Rough figures, taken from calculations and perturbed at random

Task: estimate the approximate HSE06 result for the F-F pair (F_O–F_O) in baddeleyite (zirconium oxide).
Answer: binding energy (F_O⁺ + F_O⁺ ⇌ (F_O–F_O)²⁺, isolated defects minus complex) 0.12 eV